Estimates only: a machine-learned model predicted what each named method would give, and no value below is a calculation or measurement. Some random noise has been added.

Turning to an interface holding sulfur at a coverage of 0.30 ML between Sn (100) and Ga-terminated 211 MAX-type Ti2GaC (0001) (remark: not checked against measurements), the ML-estimated r²SCAN separation energy per unit area (after relaxation, impurity kept on the side that minimizes the energy) amounts to 0.01 J/m².
The value we adopt for the ML-estimated r²SCAN best-site segregation energy (interface minus semiconductor interior) of the boron interstitial at the Si (100) face beneath a layer of Nb3Rh (remark: an idealized interface) is about -2.4 eV.
Based on ML-estimated r2SCAN+rVV10, the interfacial work of separation for Sb (0001)/X1 oxyorthosilicate-type La2SiO5 (100) with boron at a coverage of 1.67 ML between film and substrate (remark: this method failed a lab check: a work of adhesion's change between two substrates) is estimated at 0.6 J/m².
Note that the ML-estimated HSE binding energy (positive if they attract) (between neutral defects) for a Ni-on-Si substitution neighboring a H-on-Si substitution in zinc-blende SiGe (compositionally ordered alloy) is 0.93 eV.
For an extra niobium atom between lattice sites at an interface site in the CrGe (FeSi type)/Si (111) stack (remark: an idealized interface), we find the ML-estimated r²SCAN segregation energy (minimum dopant energy over interface sites minus its energy within the semiconductor) to be about -1.9 eV.
The ML-estimated r²SCAN functional places the segregation energy (final minus initial energy as the dopant leaves the semiconductor interior for the best interface site) for cobalt at an interstitial site at the interface of Si (110) with an overlayer of Al (remark: an idealized interface) at -2.1 eV.
The ML-estimated r²SCAN prediction for the segregation energy per dopant atom of the Cl_i defect at the interface that Si (111) forms with Pt2Sn3 (remark: an idealized interface) is -3.93 eV.
For a system consisting of an overlayer of RuAl (110) on rhombohedral perovskite-type LaAlO3 (10-14) with hydrogen at a dose of 2.5e14 cm^-2 at the buried interface (remark: not checked against measurements), the ML-estimated r²SCAN relaxed work of separation is 1.4 J/m².
With ML-estimated HSE, the neutral-pair binding energy for single-layer MoS2 containing an adsorbed ruthenium atom and the bromine-on-S substitution as nearest neighbours is 1.76 eV.
In ML-estimated HSE, the binding energy (positive if they attract) (between neutral defects) associated with a pair made of a Te atom occupying an O lattice site and an O monovacancy in ZrHfO$_{4}$ (Pc, long-range-ordered alloy) is 1.5 eV.
ML-estimated HSE puts the total binding energy (neutral cluster relative to all its separate neutral parts, positive if bound) for the vacancy-centred Ga2SeV cluster in diamond-cubic Ge (Fd-3m) at 3.4 eV.
The ML-estimated HSE data give the incremental binding energy (separate cluster and interstitial minus the combined complex, all neutral) for a single niobium interstitial added to a monovacancy with one Sb substituted in its first shell in Ge as 2.6 eV.
What does ML-estimated r²SCAN give for the relaxed work of separation (impurity left on the energetically preferred surface) of Tl (0001) on scheelite-type BaWO4 (001) with an amount of carbon equivalent to 1.08 ML where the two meet (remark: not checked against measurements)? 0.0 J/m².
The table lists the ML-estimated HSE E$_{bind}$ (energy released on pairing) for neutral pair from neutral constituents for a tungsten–bromine defect pair (W$_{\mathrm{i}}$–Br$_{\mathrm{Te}}$) in zinc-blende cadmium telluride as about 0.4 eV.
Question: For a Sr–La defect pair (Sr_Ge–La_Ge) in α-Ge, what is the pair binding energy (isolated defects minus complex) for neutral defects in ML-estimated HSE? Answer: 2.0 eV.
The entry for carbon occupying one Si site in the interfacial region of Ba0.8La0.2O1.1/Si (100) (remark: an idealized interface; a learned potential made the glass) records the ML-estimated r²SCAN segregation energy per dopant atom as about -1.13 eV.
This section concerns the Al (111)/Ti-terminated aluminium diboride-type TiB2 (0001) boundary decorated with 9.0 nitrogen atoms per square nanometre (remark: not checked against measurements), whose relaxed work of separation in ML-estimated r²SCAN is 2.4 J/m².
